Formula & Symmetry & Theory & Worst-axis ρ_0λ [×10⁻¹⁶ Ω m²] \\
\hline
NiZnGe & P-6m2 & ML-r2SCAN & 11.0 \\